Machine-learning estimates, not calculations

Calculations on Ge replacing a Si atom next to Te substituting for O in α-quartz SiO2 with surrogate HSE06 yield an energy released by the reaction Ge_Si(0) + Te_O(+2) → Ge_Si–Te_O(+2) of 0.88 eV.

Calculations on the Ge_Al-Ni_i complex in α-Al2O3 with ML-estimated HSE06 yield a E_B (neutral) of 1.04 eV.

With ML-estimated HSE06, we obtain for Zr at a site normally held by Cd next to a single Si atom replacing Cd in zinc-blende CdTe [F-43m] a pair binding energy at total charge +2 of 0.32 eV.

Calculations on the +3 state of Y(i) in GeO2 (rutile) with ML-predicted r2SCAN yield an activation energy for migration of 1.03 eV.